Calculated results with some random noise added

compound; symmetry; system; theory; remark; result
ZnTe; F-43m; In migration by the interstitial mechanism, zinc-blende, charge +3; approximate r2SCAN; In r2SCAN a form with the displaced host atom further from the guest, or the host further rearranged, lies up to 0.9 eV below the lowest compact form; 3D migration energy barrier E_m 0.12 eV
α-quartz SiO2; -; H–O defect pair (H_i–O_i); approximate HSE06; -; binding energy E_b for H_i^• + O_i′ -> (H_i-O_i)^× (energy cost of separating the pair) 2.52 eV